Surrogate-model predictions

Within estimated r²SCAN+rVV10, LaMg(110) covered by Rh(100) is found to have an ideal work of separation of 4.31 J m⁻². Within estimated r²SCAN+rVV10, Ti8Se3(001) covered by Gd2BiO2(103) is found to have an ideal work of separation of 2.19 J m⁻². cubic TaN(100) covered by Bi3Se4(0001) was studied in estimated r²SCAN+rVV10, where its ideal work of separation equals 1.33 J m⁻². Within estimated r²SCAN+rVV10, ferroelectric orthorhombic ZrO2(100) covered by Rb2SnCl6(100) is found to have an ideal work of separation of 0.33 J m⁻².